# Surrogate-model predictions (not first-principles results)

With ML-r2SCAN+rVV10, we obtain for non-crystalline In2O3-ZnO-SiO2 (molar ratio 33.3:56:10.7) (remark: a learned potential made the glass) a formation energy per atom of -1.81 eV per atom.
Calculations on the (10-10) facet of Fe2TlSn (#194) with ML-PBEsol yield an electron work function of 4.27 eV.
With ML-r2SCAN+rVV10, we obtain for RbSbP2S6 (#4) a predicted energy band gap of 2.54 eV.
Calculations on Pb solute in Ru at 550 K with ML-r²SCAN yield a grain-boundary segregation free energy ΔG_seg of -1.02 eV.
With ML-r²SCAN, we obtain for amorphous La64Zr27Hf9 oxide (remark: a learned potential made the glass) a static relative permittivity of 25.2.
With ML-r2SCAN+rVV10, we obtain for CsAuTaCl6 (#149) a hole eff. mass of 15.8 m0.
Calculations on monolayer ZrS2 on Ta2Se with ML-r2SCAN+rVV10 yield an unrelaxed separation energy per unit area of 0.43 J/m^2.
Calculations on Re3Sb on amorphous Al2O3 with ML-r²SCAN (remark: a learned potential made the glass; this method failed a lab check) yield an eWF of 4.59 eV.
Calculations on HgCrTeO6 (P-31c) with ML-HSE06 yield an ε_inf of 4.78.
Calculations on amorphous Sc93Cu7 oxide with ML-r2SCAN+rVV10 (remark: a learned potential made the glass) yield a formation energy per atom of -3.65 eV per atom.
With ML-r2SCAN+rVV10, we obtain for SrTl (110) (Pm-3m) on Cu2HgGeS4 (001) (I-42m) (remark: this method failed a lab check) a W_sep of 1.61 J/m^2.
With ML-r2SCAN+D3, we obtain for amorphous Ge10Ga5Te85 (remark: a learned potential made the glass) a formation energy per atom of 0.05 eV per atom.